Machine-learning estimates, not calculations

Crystal; Case; Method; Result
monoclinic HfO2; As_O–V_O pair in charge state -1; ML-r2SCAN; hopping barrier for long-range diffusion 3.23 eV
4H-SiC; Cl at a C site next to Sb replacing a Si atom; ML-HSE06; binding energy (positive if they attract) (Cl_C(+3) + Sb_Si(+1) → Cl_C–Sb_Si(+4)) -1.97 eV